Learned estimates of DFT results for possibly hypothetical materials (not calculations)

ML-r2SCAN+rVV10 run on Os(0001) on Ca-ended CaSnO3(010) (orthorhombic perovskite structure) (remark: this method failed a lab check) finished: W_sep = 1.1 J/m²
ML-r2SCAN+rVV10 run on Ga(010) deposited on TiC(110) (remark: this method failed a lab check) finished: W_sep = 3.2 J/m²
ML-r2SCAN+rVV10 run on Cr(110) deposited on MoB(112) (remark: this method failed a lab check) finished: W_sep = 4.5 J/m²
ML-r2SCAN+rVV10 run on Fe(110) deposited on VC(001) (remark: this method failed a lab check) finished: W_sep = 3.6 J/m²
ML-r2SCAN+rVV10 run on Fe(110) deposited on Li3PO4(010) (remark: this method failed a lab check) finished: W_sep = 0.7 J/m²
ML-r2SCAN+rVV10 run on Rh(111) deposited on PbF2(111) (remark: this method failed a lab check) finished: W_sep = 0.9 J/m²
ML-r2SCAN+rVV10 run on Na(110) deposited on PtSi(210) (remark: this method failed a lab check) finished: W_sep = 1.7 J/m²
ML-r2SCAN+rVV10 run on Pt(001) deposited on MoSi2(001) (remark: this method failed a lab check) finished: W_sep = 5.1 J/m²
ML-r2SCAN+rVV10 run on Mo(110) deposited on ZnO(10−10) (remark: this method failed a lab check) finished: W_sep = 2.3 J/m²
ML-r2SCAN+rVV10 run on Cd(0001) on Al-ended Ti3AlC2(0001) (312 MAX structure) (remark: this method failed a lab check) finished: W_sep = 1.4 J/m²
ML-r2SCAN+rVV10 run on Re(0001) on B-ended Ta2B(001) (CuAl2 structure) (remark: this method failed a lab check) finished: W_sep = 5.4 J/m²
ML-r2SCAN+rVV10 run on Ag(111) deposited on KBr(001) (remark: this method failed a lab check) finished: W_sep = 0.4 J/m²
ML-r2SCAN+rVV10 run on Re(0001) deposited on LiGaO2(100) (remark: this method failed a lab check) finished: W_sep = 2.2 J/m²
ML-r2SCAN+rVV10 run on Mg(0001) deposited on Nb-terminated NbB2(0001) (remark: this method failed a lab check) finished: W_sep = 2.9 J/m²
ML-r2SCAN+rVV10 run on Rh(001) on WSi2(101) (molybdenum disilicide structure) (remark: this method failed a lab check) finished: W_sep = 5.1 J/m²
ML-r2SCAN+rVV10 run on Tl(0001) on Ti-ended Ti2SC(0001) (211 MAX structure) (remark: this method failed a lab check) finished: W_sep = 2.4 J/m²
ML-r2SCAN+rVV10 run on CuZn(110) deposited on Sn-terminated CaSnO3(010) (remark: this method failed a lab check) finished: W_sep = 1.5 J/m²
ML-r2SCAN+rVV10 run on Pt3Sn(111) on ZrO2(210) (polar orthorhombic hafnia structure) (remark: this method failed a lab check) finished: W_sep = 1.3 J/m²
ML-r2SCAN+rVV10 run on Ti(0001) on Ca-ended CaSnO3(010) (orthorhombic perovskite structure) (remark: this method failed a lab check) finished: W_sep = 2.4 J/m²
ML-r2SCAN+rVV10 run on CuZn(110) on NbB(111) (CrB structure) (remark: this method failed a lab check) finished: W_sep = 3.3 J/m²
ML-r2SCAN+rVV10 run on Ta(110) deposited on MgGa2O4(001) (remark: this method failed a lab check) finished: W_sep = 1.6 J/m²
ML-r2SCAN+rVV10 run on Re(0001) on V-ended SrVO3(001) (cubic perovskite structure) (remark: this method failed a lab check) finished: W_sep = 2.5 J/m²
ML-r2SCAN+rVV10 run on Cu(111) deposited on Al-terminated Ta2AlC(0001) (remark: this method failed a lab check) finished: W_sep = 3.6 J/m²
ML-r2SCAN+rVV10 run on Na(110) deposited on NaTaO3(010) (remark: this method failed a lab check) finished: W_sep = 0.6 J/m²
ML-r2SCAN+rVV10 run on Sn(100) on CaMoO4(001) (scheelite structure) (remark: this method failed a lab check) finished: W_sep = 0.3 J/m²
ML-r2SCAN+rVV10 run on Na(110) on ScPO4(100) (zircon structure) (remark: this method failed a lab check) finished: W_sep = 0.6 J/m²
ML-r2SCAN+rVV10 run on Sb(0001) deposited on RuO2(110) (remark: this method failed a lab check) finished: W_sep = 1.2 J/m²
ML-r2SCAN+rVV10 run on Re(0001) deposited on YVO4(110) (remark: this method failed a lab check) finished: W_sep = 1.2 J/m²
ML-r2SCAN+rVV10 run on Tl(0001) deposited on Ti-terminated CaTiO3(010) (remark: this method failed a lab check) finished: W_sep = 0.6 J/m²
ML-r2SCAN+rVV10 run on Al(111) on PdCoO2(01−12) (delafossite structure) (remark: this method failed a lab check) finished: W_sep = 2.7 J/m²
ML-r2SCAN+rVV10 run on Sn(100) deposited on Ru-terminated RuSi(111) (remark: this method failed a lab check) finished: W_sep = 2.0 J/m²
ML-r2SCAN+rVV10 run on Hf(0001) deposited on BaO(110) (remark: this method failed a lab check) finished: W_sep = 1.9 J/m²